| Compound | Space group | Case | Functional | Remark | Result |
|---|---|---|---|---|---|
| rhombohedral Sr₇Al₂Zn₃Sn₉Au₁₂ | R3m | - | ML-r2SCAN meta-GGA | - | cohesive energy with spin-orbit coupling 3.48 eV/atom |
| W (110) on a Ca-terminated orthorhombic perovskite-type CaZrO₃ (010) substrate | - | - | ML-r2SCAN+rVV10 | this method failed a lab check | work of adhesion (at most twice the metal's surface energy) 1.48 J/m² |
| Ba3Sr3Bi2Br6O6 | Pnma | at 300 K | ML-r2SCAN meta-GGA | - | lattice thermal conductivity (c) 0.57 W/(m K) |
| Sr2Gd4Hf4NpO19 | C2/c | - | ML-r2SCAN shifted to the HSE06 gap | - | birefringence at long wavelengths 0.034 |
| orthorhombic NbHf₃B₄ | Fmm2 | - | ML-r2SCAN meta-GGA | - | width of hyperbolic range 0.000 eV |
| orthorhombic Tm₃Ga₃Cu₃PtAu₇ | Pnma | - | ML-r2SCAN meta-GGA | - | hydrostatic bulk modulus 127 GPa |
| Ba₃P₄ (010)/trigonal SiO₂ (10-11), lattice match 2 | - | - | ML-r2SCAN+rVV10 | - | interface dipole -2.85 eV |
| rhombohedral BaLa₆Sn₃Pb₂O₁₈ | R-3 | - | ML-HSE06 hybrid DFT | - | estimated least direct gap 4.18 eV |